| compound | space group | system | theory | remark | result |
|---|---|---|---|---|---|
| alpha-tungsten | - | Sc in dilute solid solution | ML-r2SCAN meta-GGA | - | solution energy referenced to the solute's elemental chemical potential 0.17 eV |
| Pt3In/ZnTe (001) Schottky contact | - | - | ML-r2SCAN with HSE06 band edges | this method failed a lab check | ΦBn 1.29 eV |
| monoclinic Zr3Al2SnI9Br7 | C2/m | - | ML-r2SCAN+rVV10 | without LO-TO splitting | maximum zone-center phonon frequency (no LO-TO splitting) 421 cm⁻¹ |
| GaAs0.75Sb0.25/In0.125Ga0.875As0.375P0.625, strained to GaAs (001) | - | - | ML-HSE06 with spin–orbit coupling | this method failed a lab check | valence band offset Ev(GaAs0.75Sb0.25) − Ev(In0.125Ga0.875As0.375P0.625) 0.59 eV |
| Mg2Te2PdPb5O14 | Fm-3m | - | ML-r2SCAN meta-GGA | - | static k value 48.7 |
| TlAlS2 | R-3m | - | ML-r2SCAN+rVV10 | - | mean κ_lat at 300 K with no phonon–isotope scattering (r2SCAN phonon BTE) 2.80 W/mK |
| amorphous Al-Hf-Zr-O (cation ratio Al:Hf:Zr = 40:38:22) | - | - | ML-r2SCAN with HSE06's shift | a learned potential made the glass; this method failed a lab check | estimated optical band gap Eg from the Tauc plot 5.46 eV |
| monoclinic BiGaTiS5 | P21/c | - | ML-r2SCAN+rVV10 | - | estimated band-gap energy 0.85 eV |
| Pm-3m SrHg(100) on Fm-3m Na2S(111) | - | - | ML-r2SCAN+rVV10 | this method failed a lab check | W_sep 0.48 J m-2 |
| amorphous Si32La2.5Y1.8O49.6N14 | - | - | ML-r2SCAN meta-GGA | a learned potential made the glass | energy of formation -2.52 eV atom⁻¹ |
| tetragonal Ba3Mo3Ru2Rh24 | P4212 | - | ML-r2SCAN meta-GGA | - | plasma frequency 3.63 eV |
| monoclinic Cu25MnO13 | C2/m | - | ML-HSE06 hybrid DFT | - | estimated band-gap energy 1.38 eV |
| tetragonal Gd2SnGe2O9 | I-4 | - | ML-r2SCAN meta-GGA | - | estimated band-gap energy 3.64 eV |
| β-Al0.5Ga1.5O3/β-AlIn0.5Ga0.5O3 on β-AlIn0.5Ga0.5O3(001) | - | - | an ML model of a dielectric-dependent hybrid with spin–orbit coupling | this method failed a lab check | conduction band offset Ec(β-AlIn0.5Ga0.5O3) − Ec(β-Al0.5Ga1.5O3) -0.16 eV |
| SrRhSbO6 | P312 | - | ML-r2SCAN meta-GGA | - | effective mass of electrons 12.6 mₑ |
| tetragonal Ba2Ag(001) surface | I41/amd | - | ML-DFT (PBEsol) | - | E_vac − EF 2.50 eV |